formula  symmetry  functional  elastic constant (C33) [GPa]
YMg  Pnma, #62  ML-r²SCAN  82
YAg2Zn3  P6/mmm, #191  ML-r²SCAN  175
Sr6Co3RhO12  P-1, #2  ML-r2SCAN+U  204
Al2NiAg2  Immm, #71  ML-r²SCAN  169
LaMg2IrZn  P4/mmm  ML-r²SCAN  209
LaAg5Al2  Immm, #71  ML-r²SCAN  119
LaFe2Ga9  P6/mmm, #191  ML-r²SCAN  145
PrPdIn  P-62m  ML-r²SCAN  101